Surrogate-model predictions

Calculations on LaZn5(11-21) covered by tetragonal MoO2(001) with ML-predicted r2SCAN+rVV10 yield an ideal work of separation (W_sep) of 1.97 J/m^2.
Calculations on P21/m Ta2Se3(10-1) on P-3m1 NiTe2(0001) with ML-predicted r2SCAN+rVV10 yield an ideal work of separation (W_sep) of 0.41 J/m^2.